# Output of a DFT surrogate for possibly hypothetical materials (not first-principles results)

VAlO4 (Cc, no. 9) by ML-HSE06 hybrid DFT -> estimated bandgap 4.96 eV
CoVO4 (P4/nbm) by ML-HSE06 hybrid DFT -> estimated bandgap 1.92 eV
TlPaTe2 (R-3m) by ML-HSE06 hybrid DFT -> estimated bandgap 0.00 eV
KSr2Si4O10F (P-1) by ML-HSE06 hybrid DFT -> estimated bandgap 6.54 eV